Surrogate-model predictions:

ML-r2SCAN+rVV10 gives BaBe(SbO4)F [Cc] a formation energy of -2.69 eV per atom.

ML-r2SCAN predicts that Ti₂PTe₂ [R-3m, rhombohedral] has a formation energy of -1.02 eV per atom.